Surrogate-model predictions

Q: What does estimated r²SCAN+rVV10 give for P4/nmm AgLaOS(001) on R-3m Ba3V2O8(0001)?
A: The work of separation is 0.8 J/m².

Q: What does estimated r²SCAN+rVV10 give for hexagonal Al₅C₃N (0001) with a palmierite-type Ba₃P₂O₈ (0001) overlayer?
A: The work of separation is 0.55 J/m².

Q: What does estimated r²SCAN+rVV10 give for cubic CeO₂ (111) with a cubic HfRu (100) overlayer (remark: this method failed a lab check: work of separation)?
A: The work of separation is 3.56 J/m².

Task: estimate the estimated r²SCAN+rVV10 result for pyrochlore Ca₂Ta₂O₇ (100) with a tetragonal TiGa₃ (112) overlayer (remark: this method failed a lab check: work of separation).
Answer: work of separation 1.18 J/m²

Task: estimate the estimated r²SCAN+rVV10 result for orthorhombic Ag₃Sn (001) with a cubic TiRu (111) overlayer.
Answer: work of separation 3.27 J/m²

Task: estimate the estimated r²SCAN+rVV10 result for the Na₂O (111)–Ce (001) interface (remark: this method failed a lab check: a work of adhesion's change between two substrates).
Answer: work of separation 0.88 J/m²

Task: estimate the estimated r²SCAN+rVV10 result for Cmcm YSi(111) on P-6m2 WC(10-11).
Answer: work of separation 2.97 J/m²

Task: estimate the estimated r²SCAN+rVV10 result for P-6m2 ZrTe(10-11) on P-31m PbSb2O6(10-11) (remark: this method failed a lab check: work of separation).
Answer: work of separation 3.43 J/m²

Task: estimate the estimated r²SCAN+rVV10 result for palmierite-type Ba₃V₂O₈ (011̄2) with a monoclinic Gd₃BiO₃ (100) overlayer.
Answer: work of separation 1.19 J/m²

Q: What does estimated r²SCAN+rVV10 give for trigonal CaZn₂As₂ (0001) with a hexagonal ScB₂ (0001) overlayer (remark: this method failed a lab check: work of separation)?
A: The work of separation is 2.2 J/m².

Q: What does estimated r²SCAN+rVV10 give for fcc Rh (111) with a monoclinic Nb₆C₅ (111̄) overlayer?
A: The work of separation is 4.16 J/m².

Task: estimate the estimated r²SCAN+rVV10 result for cubic SrS (100) with a chalcopyrite CuInTe₂ (110) overlayer.
Answer: work of separation 0.39 J/m²

Task: estimate the estimated r²SCAN+rVV10 result for cubic CsPbCl₃ (110) with a cubic CsPbBr₃ (100) overlayer.
Answer: work of separation 0.3 J/m²

Q: What does estimated r²SCAN+rVV10 give for hexagonal ScTe (101̄0) with a CrB-type NiB (110) overlayer?
A: The work of separation is 1.67 J/m².

Task: estimate the estimated r²SCAN+rVV10 result for cubic YP (100) with an orthorhombic Ir₃Si₄ (100) overlayer.
Answer: work of separation 1.49 J/m²

Task: estimate the estimated r²SCAN+rVV10 result for the Sn-terminated SrSnO₃ (010)–Ru (0001) interface (remark: this method failed a lab check: a work of adhesion's change between two substrates).
Answer: work of separation 2.29 J/m²